Q: What does ML-r²SCAN give for orthorhombic Mg2Ni3Ir6Pd6Rh (space group Cmmm)?
A: The ε_2 at 1.25 eV excluding the intraband (Drude) term is 53.7.

Task: estimate the ML-r²SCAN result for tetragonal Sc6Fe4Pt5Au5 (space group I4/mcm).
Answer: ε_2 at 1.25 eV excluding the intraband (Drude) term 30.7

Task: estimate the ML-r2SCAN+rVV10 result for CaZr2Bi2 (space group I4/mmm).
Answer: ε_2 at 1.25 eV excluding the intraband (Drude) term 12.4

Task: estimate the ML-r²SCAN result for BaMg4Au4 (space group P42/nmc).
Answer: ε_2 at 1.25 eV excluding the intraband (Drude) term 30.6

Q: What does ML-r2SCAN+rVV10 give for tetragonal Ni2RuCoSi2 (space group P-4m2)?
A: The ε_2 at 1.25 eV excluding the intraband (Drude) term is 26.9.

Q: What does ML-r²SCAN give for CaGa4 (space group I4/mmm)?
A: The ε_2 at 1.25 eV excluding the intraband (Drude) term is 20.6.

Q: What does ML-r²SCAN give for orthorhombic Cd2OTe (space group Cmc21)?
A: The ε_2 at 1.25 eV excluding the intraband (Drude) term is 1.61.

Task: estimate the ML-r²SCAN result for MnCo6Al5 (space group P-3m1).
Answer: ε_2 at 1.25 eV excluding the intraband (Drude) term 22.8

Task: estimate the ML-r²SCAN result for orthorhombic Ba3CaP4Pd12 (space group Cmcm).
Answer: ε_2 at 1.25 eV excluding the intraband (Drude) term 19.5

Task: estimate the ML-r²SCAN result for trigonal LaYFe2Sb4 (space group P3m1).
Answer: ε_2 at 1.25 eV excluding the intraband (Drude) term 22.3

Q: What does ML-r²SCAN give for trigonal Y4Ag3Mg2 (space group P-3m1)?
A: The ε_2 at 1.25 eV excluding the intraband (Drude) term is 23.1.

Q: What does ML-r²SCAN give for cubic SrLaLuSi2 (space group I-43m)?
A: The ε_2 at 1.25 eV excluding the intraband (Drude) term is 17.0.